Crystal  Symmetry  System  Method  Remark  Result
Rb₉TaNb₂Te₆S₆  P2₁/c  -  ML-HSE06 hybrid DFT  -  estimated band gap 2.2 eV
Ba3ZnPdO6  R3  -  ML-r2SCAN meta-GGA  -  mean electron effective mass 6 electron masses
junction between InₓGa₁₋ₓSb (x = 0.3125) and In₀.₄₃₇₅Al₀.₅₆₂₅As₀.₆₈₇₅Sb₀.₃₁₂₅, pseudomorphic on GaSb(110)  -  -  ML-HSE06 + spin-orbit coupling  this method failed a lab check  hole barrier from the first layer into the second 0.7 eV
(101̄1)-oriented Ca₆LaPt₃ surface  P6₃mc  -  ML-r2SCAN meta-GGA  -  surface energy 0.6 J/m²
C₄H₁₂O₁₀Sr  P1̄  -  ML-HSE06 hybrid DFT  -  electronic permittivity 2.3
YPtSb(100)/CaGeN₂(110) heterointerface, fit 2  -  -  ML-r2SCAN+rVV10 with HSE06 band edges  -  valence offset (film less substrate) 2.1 eV
TiH₂/β-Ga₂O₃(001) Schottky contact  -  -  ML-r2SCAN meta-GGA  -  interface energy -1.2 J/m²
amorphous Ta₁₃As₂₉Te₁₂Se₄₆  -  -  ML-r2SCAN+rVV10  a learned potential made the glass  formation energy -0.2 eV/atom
antiperovskite Sc₃SnC  -  interchange of one Sn atom and one Sc atom, charge: 0  ML-r2SCAN meta-GGA  -  energy to exchange two nearby atoms 6.4 eV
AlInN₂(010) [wurtzite (10-10)] deposited on Ti₅Al₂C₃(0001)  -  -  ML-r2SCAN+rVV10  this method failed a lab check  work of separation 4.0 J/m²
Al0.625Ga0.375N/In0.1875Al0.375Ga0.4375N on GaN(0001)  -  -  ML-HSE06 + spin-orbit coupling  this method failed a lab check  electron barrier from the first layer into the second -0.9 eV
Y₄Zn  I4/m  -  ML-r2SCAN meta-GGA  -  estimated band gap 0.0 eV